Estimated by a model fitted to DFT

Task: estimate the ML-r2SCAN+rVV10 result for the Ta₂Si(101)/Co₂B(101) interface.
Answer: work of separation W_sep 4.79 J/m2

Q: What does ML-r2SCAN+rVV10 give for the K(111)/hexagonal La(0001) interface?
A: The work of separation W_sep is 0.58 J/m2.

Task: estimate the ML-r2SCAN+rVV10 result for the IrO₂(101)/BeO₂H₂(001) interface (remark: this method failed a lab check: work of separation).
Answer: work of separation W_sep 1.64 J/m2

Q: What does ML-r2SCAN+rVV10 give for the ZrRh₃(110)/Ni(110) interface?
A: The work of separation W_sep is 3.87 J/m2.

Q: What does ML-r2SCAN+rVV10 give for the Nb₆C₅(021)/BaSiO₃(001) interface (remark: this method failed a lab check: work of separation)?
A: The work of separation W_sep is 1.56 J/m2.

Task: estimate the ML-r2SCAN+rVV10 result for the Ni₂Si(100)/CuScS₂(112̄0) interface (remark: this method failed a lab check: work of separation).
Answer: work of separation W_sep 1.67 J/m2

Q: What does ML-r2SCAN+rVV10 give for Cd(0001) on a polar orthorhombic hafnia-type HfO₂(210) substrate (remark: this method failed a lab check: a work of adhesion's change between two substrates)?
A: The work of separation W_sep is 0.74 J/m2.

Task: estimate the ML-r2SCAN+rVV10 result for Sc(0001) on a N-terminated tungsten carbide-type TaN(0001) substrate (remark: this method has passed no lab check, and failed one on pairs that react).
Answer: work of separation W_sep 7.25 J/m2